Learned estimates of DFT results for materials that may not exist (not simulated directly).

## BiScGeO5 (C2/c)
ML-DFT (r2SCAN) results
static dielectric constant: 31.2

## Sn3MgSr4Cs8O12 (P2_1/m)
ML-DFT (r2SCAN) results
static dielectric constant: 11.7

## LiNaSiF6 (P312)
ML-DFT (r2SCAN) results
static dielectric constant: 4.97

## SnNa2F6 (R3)
ML-DFT (r2SCAN) results
static dielectric constant: 4.90

## V2ZrO6 (C2/m)
ML-r2SCAN+U and HSE06 results
static dielectric constant: 15.7

## Sr2Sn3O8 (C2/m)
ML-DFT (r2SCAN) results
static dielectric constant: 9.1

## VMn3O6 (R3)
ML-r2SCAN+U, with HSE06's ε∞ results
static dielectric constant: 24.3

## Ni2MoC8N8 (I4/mcm)
ML-DFT (r2SCAN) results
static dielectric constant: 3.94

## BaCa5O6 (C2/m)
ML-PBE0 results
static dielectric constant: 21.5

## Bi4Yb2LaCaK4 (C2)
ML-DFT (r2SCAN) results
static dielectric constant: 15.7

## Mg2Hf7O16 (R-3)
ML-r2SCAN0 results
static dielectric constant: 17.1

## Ba2Si (Pnma)
ML-DFT (r2SCAN) results
static dielectric constant: 33.8

## NbOCl3 (R-3m)
ML-r2SCAN and r2SCAN+rVV10 results
static dielectric constant: 7.9

## CuP3 (Pnma)
ML-DFT (r2SCAN) results
static dielectric constant: 15.0

## LiYSi2S6 (C2/c)
ML-DFT (r2SCAN) results
static dielectric constant: 9.6

## RhFeF6 (P-31c)
ML-r2SCAN+U and HSE06 results
static dielectric constant: 6.33